crystal & space group & case & method & remark & result \\
\hline
FrCsMg$_{3}$Cl$_{8}$ & C2/m & - & ML-r2SCAN & - & m$_{h}$* 4.6 m₀ \\
BaPr$_{4}$ & C2/m & - & ML-r2SCAN & - & unscreened plasma frequency 2.05 eV \\
amorphous La$_{0.55}$Al$_{0.22}$Y$_{0.17}$Si$_{0.06}$O$_{1.53}$ & - & - & an ML model of a learned potential & - & mass density 5.22 g/cm3 \\
Zn0.625Cd0.375Se0.875Te0.125/In0.1875Al0.3125Ga0.5Sb on InP(110) & - & - & ML-HSE06 + SOC & this method failed a lab check & conduction band offset of In$_{0.1875}$Al$_{0.3125}$Ga$_{0.5}$Sb with respect to Zn$_{0.625}$Cd$_{0.375}$Se$_{0.875}$Te$_{0.125}$ 0.47 eV \\
amorphous Hf70Co30 oxide & - & - & ML-r2SCAN+rVV10 & a learned potential made the glass & mass density 8.72 g/cm3 \\
amorphous Al$_{0.53}$Si$_{0.24}$Ta$_{0.23}$O$_{1.85}$ & - & - & ML-r2SCAN & a learned potential made the glass & formation energy -3.02 eV atom⁻¹ \\
ordered Bi$_{2}$Se$_{2.25}$S$_{0.75}$ & P$\bar{1}$ & interstitial hydrogen atom & an ML model of the study of a defect (r2SCAN+rVV10, against HSE06's band edges) & further charges may be stable & ΔE$_{f}$ of the defect at midgap under optimal growth conditions for its formation 0.62 eV \\
Ba$_{2}$LaZn$_{2}$PaO$_{8}$ & P4/mmm & - & ML-r2SCAN & without LO-TO splitting & ω$_{max}$(Γ) 707 cm^-1 \\
AlPO$_{4}$·H$_{2}$O & C2/c & T/K = 300 & ML-r2SCAN+U & - & lattice contribution to thermal conductivity in the isotopically pure limit 8.1 W m⁻¹ K⁻¹ \\
C$_{4}$In$_{2}$O & I4/mmm & (001) face & ML-PBEsol & - & E$_{vac}$ − E$_{F}$ 4.20 eV \\
film of V(110) on corundum-structured Ga$_{2}$O$_{3}$(0001) & - & - & ML-r2SCAN+rVV10 with HSE06 band edges & - & Schottky barrier height for electrons 0.53 eV \\
Be7ZnSe8 & F-43m & - & ML-r2SCAN+rVV10, averaged at 300 K & - & avg. m$_{h}$* 0.62 m₀ \\